Estimated by a model fitted to DFT

A single In atom replacing Ga in the first coordination shell of Si occupying one N site in wurtzite GaN (P63mc) was studied in ML-estimated HSE06, where its binding energy evaluated at the conduction band's bottom equals -0.04 eV. Within ML-estimated HSE06, interstitial N and F at an interstitial site on neighbouring sites in monoclinic HfO2 (remark: shallow levels aren't counted) is found to have a thermodynamic charge transition level (+2/+1) from the valence band of 1.44 eV. Within surrogate HSE06, the N_C-S_Si pair in 4H-SiC (P63mc) is found to have a charge-conserving binding energy for N_C(+1) + S_Si(0) → N_C–S_Si(+1) of 1.33 eV. Within ML-HSE06, one Fe atom in place of a host Al atom and a single Cu atom replacing Al side by side in corundum (Al2O3) is found to have a reaction energy gain for Cu_Al(-1) + Fe_Al(0) → Cu_Al–Fe_Al(-1) of 0.41 eV. Within ML-HSE06, F at an interstitial site and As at a site normally held by O side by side in monoclinic ZrO2 (remark: shallow levels aren't counted) is found to have a depth of the +4/+2 level below the CBM of 3.22 eV. Within ML-estimated HSE06, the Sr_Ga-Zn_Ga complex in monoclinic Ga2O3 (remark: shallow levels aren't counted) is found to have a ε(0/-1) above the valence band maximum of 1.14 eV. Within surrogate HSE06, the Co_i defect and the In_Ge substitutional defect side by side in diamond-cubic Ge (Fd-3m) is found to have a neutral binding energy of 1.13 eV. Within ML-estimated HSE06, Se at a site normally held by O directly beside Y occupying one Zr site in HfZrO4 (Pc) (an ordered alloy) (remark: shallow levels aren't counted) is found to have a transition level for +7/+5 relative to the VBM of 0.62 eV. The Fe_i-Na_i complex in quartz (SiO2) (P3221) was studied in ML-estimated HSE06 (remark: shallow levels aren't counted), where its +1/-1 charge-state transition energy above the VBM equals 6.44 eV. As(i) [+3] in TiO2 (P42/mnm) (rutile) was studied in ML-r2SCAN, where its rate-limiting migration barrier equals 1.41 eV. The Sb_C-V_C pair with charge -2 in diamond was studied in ML-HSE06, where its activation energy for migration equals 9.14 eV. Within ML-estimated DFT-HSE06, a defect pair of a vanadium interstitial defect and a substitutional B atom in Si is found to have a binding energy of the complex (positive if bound) for B_Si′ + vanadium_i^{••} -> (B_Si–vanadium_i)^{•} of 0.96 eV. A complex of vanadium at an interstitial site and N at an interstitial site in hexagonal lanthanum(III) oxide (No. 164) was studied in ML-HSE06, where its binding energy (positive if they attract) (N_i(+2) + vanadium_i(+3) → N_i–vanadium_i(+5)) equals -0.47 eV. C on Sn's site next to Sc on Sn's site in cassiterite (SnO2) was studied in surrogate HSE06 (remark: shallow levels aren't counted), where its 0/-1 level relative to the VBM equals 1.37 eV. A complex of Ba substituting for Mo and a single Ba atom replacing Mo at nearest-neighbour separation in 2H-MoS2 was studied in surrogate HSE06, where its fixed-charge binding energy (q = 0) equals 2.26 eV. The P-on-O substitution as a nearest neighbour of the Ge-on-Hf substitution in hafnon (HfSiO4) was studied in estimated HSE06, where its binding energy (positive if they attract) (Ge_Hf(0) + P_O(+1) → Ge_Hf–P_O(+1)) equals 1.66 eV. A Co atom at an interstitial site next to an In atom at an interstitial site in crystalline InGaZnO4, with Ga and Zn ordered in rows was studied in surrogate HSE06 (remark: shallow levels aren't counted), where its transition level above valence band (+2/+1) equals 2.83 eV. Carbon at a scandium site next to a tantalum atom occupying a scandium site in bixbyite Sc2O3 was studied in ML-estimated HSE06 (remark: shallow levels aren't counted), where its energy of the -2/-3 transition above the valence band top equals 4.89 eV.